| Crystal | Symmetry | System | Method | Remark | Result |
|---|---|---|---|---|---|
| SrS | Fm-3m | Li on Sr's site | ML-HSE06 | further charges may be stable | transition level below conduction band (0/-1) 2.91 eV |
| amorphous La47Sr27Ba15Hf11 oxide | - | - | ML-r2SCAN+rVV10 | a learned potential made the glass | mean coordination of the cations 5.96 |
| BeAl2HfN4 | No. 7 | vacancy on the hafnium sublattice, at the allowed chemical potentials that minimize its formation energy | ML-r2SCAN with HSE06 band edges | further charges may be stable | formation energy with Fermi level at valence band top (charge -1) 9.11 eV |
| CaMg2Rh2C | P4/mmm | - | ML-r2SCAN | - | lowest plasmon 12.0 eV |
| K3RuH7 | Fmm2 | - | ML-r2SCAN | - | density 2.42 g/cm³ |
| Ti2Ni9Cu | Amm2 | - | ML-r2SCAN | - | spin polarisation at Fermi level -60 % |
| InTi2Cl7 | No. 11 | - | ML-r2SCAN+U+rVV10 | - | highest longitudinal phonon frequency at gamma 383 cm-1 |
| BaCaNiO6 | I4mm | - | ML-r2SCAN | - | Young's modulus 94 GPa |
| Sc2GaF9 | No. 164 | - | ML-r2SCAN | - | r2SCAN gap without the coupling 7.11 eV |
| ordered Al0.25Ga0.75PdRu2N | No. 166 | - | ML-r2SCAN | - | resistivity times mean free path along worst axis 28.7 ×10⁻¹⁶ Ω m² |
| F-43m TmNiSb(110) on F-43m YPtSb(110) | - | - | ML-r2SCAN+rVV10 | - | shortest distance across 2.60 Å |
| Ge2HgSiS4 | No. 121 | at a temperature of 300 K | ML-r2SCAN | - | frequency below which heat is carried (90%) 160 cm-1 |
| Pm-3m MgAu(100) on Pm-3m KHgF3(100) | - | - | ML-r2SCAN+rVV10 | - | interface dipole -0.84 eV |
| F-43m ZnTe(110) on P63/mmc BN(0001) | - | - | ML-r2SCAN+rVV10 | - | shortest distance across 3.57 Å |
| Ho3CuSiS7 | No. 173 | - | ML-r2SCAN | - | isochoric specific heat at 298 K 0.332 J/(g K) |
| lithium magnesium germanate | No. 31 | - | ML-r2SCAN | - | electronic polarisability 7.9 Å³ per formula unit |
| Sr2Au2Sn | No. 127 | - | ML-r2SCAN | - | mean sound speed 1.82 km/s |
| Ag3(SO4)F | No. 215 | - | ML-r2SCAN | - | hole polaron binding 161 meV |
| PaTi3MnGaO11 | No. 149 | at a temperature of 300 K | ML-r2SCAN+U | - | lattice thermal conductivity in 100 nm grains 3.06 W/(m K) |
| Cs4MgSb2Cl12 | No. 2 | - | ML-r2SCAN+rVV10 | - | electron density of states mass 1.79 m_e |
| RbAlH4 | No. 62 | - | ML-r2SCAN shifted to the HSE06 gap | - | efficiency of an ideal solar cell 0.5 μm thick by direct absorption 0.1 % |
| LaGeBiO5 | No. 144 | vacancy on the germanium sublattice, at the allowed chemical potentials that minimize its formation energy | ML-r2SCAN with HSE06 band edges | further charges may be stable | formation energy with Fermi level at valence band top (charge -1) 5.81 eV |
| SrGa2Al4 | No. 65 | - | ML-r2SCAN | - | transverse sound speed 2.84 km/s |
| CaAuF6 | P312 | - | ML-r2SCAN | - | hole mass (along c) 11.1 m_e |